Compound & Symmetry & Case & Theory & Remark & Result \\
\hline
R-3m RbHoS2(10-14) on Fm-3m Tl2PtCl6(111) & - & - & ML-r2SCAN+rVV10 with HSE06 band edges & 4f levels left out & barrier height for holes going from RbHoS$_{2}$ to Tl$_{2}$PtCl$_{6}$ 1.74 eV \\
ordered V$_{5}$CrTe$_{3.5}$Se$_{0.5}$ & Pm & - & ML-r2SCAN+rVV10 & - & modulus of rigidity 33.0 GPa \\
amorphous Si$_{17.5}$Al$_{10.6}$Y$_{8.4}$O$_{63.5}$ & - & - & ML-r2SCAN & a learned potential made the glass & DC dielectric constant 7.9 \\
Ag$_{16}$Cd$_{8}$Ge$_{7}$CS$_{32}$ & P2/c & (010) surface plane & ML-r2SCAN & - & surface energy σ 0.31 J/m^2 \\
InAlAs (In content 56.25%)/InAs$_{0.25}$P$_{0.5625}$Sb$_{0.1875}$, coherently strained to (001)-oriented GaAs$_{0.3125}$Sb$_{0.6875}$ & - & - & ML-HSE06 with spin–orbit coupling & this method failed a lab check & barrier height for electrons going from In$_{0.5625}$Al$_{0.4375}$As to InAs$_{0.25}$P$_{0.5625}$Sb$_{0.1875}$ -0.30 eV \\
MgPt$_{9}$Sn$_{2}$ & P4/mmm & (001) surface plane & ML-r2SCAN & - & vacuum work function 4.65 eV \\
amorphous Hf–Y–O–N (32.6 at.% Hf, 8.7 at.% Y, 20 at.% O and 38.8 at.% N) & - & - & ML-r2SCAN with HSE06's shift & a learned potential made the glass; this method failed a lab check & estimated optical band gap (Tauc) 2.98 eV \\
Pr(HF)(YF$_{4}$)$_{2}$F & P2$_{1}$/m & migration of the hydrogen vacancy, ion charge: 1, path: the easiest & ML-HSE06 on a learned potential's paths & - & migration barrier E$_{m}$ 1.26 eV \\